1. bilayer of TcO3Cl: ML-r2SCAN+rVV10 (remark: this method failed a lab check) W_sep 0.23 J/m^2
2. Cr in the Rh matrix (T = 450 K): ML-r²SCAN Gibbs free energy of grain boundary segregation -0.1 eV
3. Ca2Ge (Pnma), Li on Ca's site: ML-r2SCAN with HSE06 band edges (remark: further charges may be stable) ε(+1/0) − E_v 0.0 eV
4. glassy B0.33Al0.3La0.27Ti0.1Ox: ML-r²SCAN (remark: a learned potential made the glass) static relative permittivity 12
5. Zr2HfCa3N6 (C2/m, monoclinic), (100) facet: ML-r²SCAN γ_surf 1.1 J/m^2
6. W2C(010) (Pbcn) deposited on AlPO4(10-10) (P3_121): ML-r2SCAN+rVV10 with HSE06 band edges (remark: this method failed a lab check) n-type SBH 1.2 eV
7. Immm RbO(001) on Fd-3m Ge(100): ML-r2SCAN+rVV10 (remark: this method failed a lab check) ideal work of separation 0.5 J/m^2
8. PbGe2O6 (P321): ML-r²SCAN enthalpy of formation -1.5 eV atom⁻¹
9. Al3Te5Mo3Se3O3 (P2/c): ML-r2SCAN and r2SCAN+rVV10 ε(0) 13
10. BaV8O20 (P2): ML-r2SCAN+U enthalpy of formation -2.5 eV atom⁻¹
11. Ce6In3Si (P2/m): ML-r²SCAN free-carrier plasma frequency 1.3 eV
12. AgTaO3/BiScO3 interface on a (001) Ba0.5Ca0.5TiO3 substrate: an ML model of a dielectric-dependent hybrid + SOC (remark: this method failed a lab check) valence-band edge of AgTaO3 above that of BiScO3 -0.3 eV
13. BaTeSe2 (P-421m): ML-HSE06 predicted band-gap energy 1.7 eV
14. NaCsSe (P4/nmm, tetragonal), hydrogen interstitial (H_i): an ML model of the study of a defect (r2SCAN+rVV10, against HSE06's band edges) (remark: further charges may be stable) defect formation energy E_f (E_F at midgap, most favorable chemical potentials) 1.8 eV
15. V4Ti3N8 (Pmna, orthorhombic), (021) facet: ML-r²SCAN vacuum work function 3.8 eV
16. Pt3Mg (Pm-3m), (221) surface: ML-r2SCAN+rVV10 vacuum work function 4.8 eV